## nickel(II) aluminate (space group Cm), 300 K
ML-r2SCAN+U results
lattice heat diffusivity: 6.7 mm²/s